Properties predicted by machine learning for real and hypothetical materials (not calculations).

Compound	Symmetry	Functional	Remark	Result
a-Ni–Si–C (7 at.% Ni, 76 at.% Si and 17 at.% C, mass density 2.265 g cm⁻³)	-	ML-r²SCAN+rVV10	a learned potential made the glass	Young's modulus 124 GPa
Cu₂TcCl₆	R3̄	ML-r²SCAN+rVV10	-	hole mass 5.1 m₀
amorphous silicon-boron-nitrogen (79 at.% Si, 12 at.% B and 9 at.% N, mass density 2.474 g cm⁻³)	-	ML-r²SCAN+rVV10	a learned potential made the glass	formation energy per atom (E_form) 0.14 eV/atom
YAu on AlAs(110)	-	ML-r2SCAN	-	areal energy density of the interface -0.12 J m⁻²